ML estimates for materials that may not exist.

WSb2O6 (P21/c), (10-1) facet, from the bulk band edges by ML-r²SCAN => ionisation energy 6.8 eV
KInAs2O7 (P21/c), (110) surface, from the bulk band edges by ML-r²SCAN => ionisation energy 7.5 eV
HfTiO4 (I41/a), (101) surface, from the bulk band edges by ML-r²SCAN => ionisation energy 6.4 eV
Ag3SnAs7 (P21/m), (010) facet, from the bulk band edges by ML-HSE => ionisation energy 4.8 eV
Sr2TmNbO6 (Imm2), (001) facet, from the bulk band edges by ML-HSE (remark: 4f levels left out) => ionisation energy 5.5 eV
Rb2HgSnS4 (I-42m), (110) facet, from the bulk band edges by ML-r2SCAN+rVV10 => ionisation energy 3.8 eV
NdMg2SbO6 (R-3), (11-20) surface, from the bulk band edges by ML-HSE (remark: 4f levels left out) => ionisation energy 7.8 eV
GdOCl (R-3m), (0001) surface, from the bulk band edges by ML-r²SCAN => ionisation energy 7.8 eV
SrMg2NiF8 (Cmmm), (111) facet, from the bulk band edges by ML-r2SCAN+U => ionisation energy 7.7 eV
H9C8N4O5 (I41/a), (001) facet, from the bulk band edges by ML-HSE => ionisation energy 7.1 eV
Cs3PrSb2S8 (P21), (101) facet, from the bulk band edges by ML-r2SCAN+rVV10 (remark: 4f levels left out) => ionisation energy 5.1 eV
HfWO4 (I41/a), (001) facet, from the bulk band edges by ML-r²SCAN => ionisation energy 5.5 eV